- RbAl2HgBr8 in #2: ML-r2SCAN+rVV10 hole effective mass 6.4 m_e
- Zn3TeS2 in Cc, Te on Zn's site: ML-HSE (remark: further charges may be stable) charge-state transition level (0/−1) referenced to the VBM 1.78 eV
- Ac2SeO6 in #225, Au_Ac defect: ML-r2SCAN with HSE06 band edges (remark: further charges may be stable) charge-state transition level (+1/0) referenced to the VBM 1.20 eV
- La3Ga3Ni3As6W4 in #139: ML-r²SCAN predicted energy band gap 0.00 eV
- LiTi7C6Sb2 in P-3m1: ML-r²SCAN E_f -0.85 eV/atom
- Sr0.5Pb0.5HfO3/LaYO3 heterojunction, coherently strained to (001)-oriented NaTaO3: an ML model of a dielectric-dependent hybrid with spin–orbit coupling (remark: this method failed a lab check) conduction band offset (LaYO3 relative to Sr0.5Pb0.5HfO3) 2.38 eV
- trigonal GeO2(10-11) covered by cubic V3Sb(100): ML-r2SCAN+rVV10 with HSE06 band edges (remark: this method failed a lab check) n-SBH 0.44 eV
- BaCa3ScBe6Se8 in #166: ML-r2SCAN+rVV10 bulk elastic modulus 66 GPa
- Pr4Ga2O9(20-1) surface in #14: ML-r²SCAN (remark: 4f levels left out) VBM depth below vacuum 5.22 eV
- β-AlGaO3/β-Ga2O3 heterojunction, coherently strained to (010)-oriented β-Al0.5Ga1.5O3: an ML model of a dielectric-dependent hybrid with spin–orbit coupling (remark: this method failed a lab check) valence band offset (β-AlGaO3 relative to β-Ga2O3) 0.00 eV
- YCaAu2As2 in #58: ML-r²SCAN bulk elastic modulus 79 GPa
- In(101)/ML MoSe2 junction: ML-r2SCAN+rVV10 with HSE06 band edges (remark: this method failed a lab check) n-SBH 0.41 eV
- (ZnO)0.59(SiO2)0.3(GeO2)0.11 glass: ML-r²SCAN (remark: a learned potential made the glass) dielectric constant κ (static) 9.0
- Ni in #194, dilute Cu impurity: ML-r²SCAN solution enthalpy referenced to the pure solute element 0.14 eV
- hexagonal InGaO3(0001) deposited on rhombohedral GeSb2Te4(0001): ML-r2SCAN+rVV10 with HSE06 band edges valence band offset (InGaO3 relative to GeSb2Te4) -3.33 eV
- CuHfO3 in R-3, Cu and Hf on each other's sites, charge: 0: ML-r²SCAN formation energy of a close antisite pair 1.83 eV
- Ca2N/ML WSi2N4 junction: ML-r2SCAN+rVV10 with HSE06 band edges (remark: this method failed a lab check) n-SBH 0.20 eV
- cadmium in aluminum at 700 K: ML-r²SCAN grain boundary segregation free energy -0.37 eV
- Ca2PtS4 in #55, Pt_Ca defect: ML-r2SCAN with HSE06 band edges (remark: further charges may be stable) charge-state transition level (+1/0) referenced to the VBM 0.58 eV
- Li2GaBS4 in I-4: ML-r²SCAN high-frequency relative permittivity 4.77
- tetragonal BaHI(001) deposited on orthorhombic Ca2Ge(100), coincidence cell 2: ML-r2SCAN+rVV10 with HSE06 band edges valence band offset (BaHI relative to Ca2Ge) -3.45 eV
- Cs2Mg25H52 in #121: ML-r2SCAN+rVV10 predicted energy band gap 3.48 eV
- Ga2O3 in #167, Ti_Ga defect: ML-r²SCAN (remark: further charges may be stable) charge-state transition level (+1/0) referenced to the VBM 3.88 eV
- hexagonal Mg3BN3(10-10) covered by fcc Ni(110): ML-r2SCAN+rVV10 with HSE06 band edges (remark: this method failed a lab check) n-SBH 1.02 eV